Compound & Symmetry & Method & ρ_calc [g/cm^3] \\
\hline
trigonal CaCeScCl6 & #163 & ML-r2SCAN+U & 2.77 \\
trigonal Dy5Cr(BO3)6 & #147 & ML-DFT (r2SCAN) & 6.23 \\
tetragonal TaNb4Au & #123 & ML-DFT (r2SCAN) & 11.6 \\
monoclinic Sn3Ta7O20 & #9 & ML-DFT (r2SCAN) & 8.01 \\
tetragonal LiFe2Pt9 & #123 & ML-DFT (r2SCAN) & 18.1 \\
monoclinic La13Rh2 & #12 & ML-DFT (r2SCAN) & 6.39 \\
orthorhombic NaZnScS2Se & #63 & ML-r2SCAN+rVV10 & 3.65 \\
monoclinic TiTeO5 & #15 & ML-hybrid DFT (HSE06) & 5.10 \\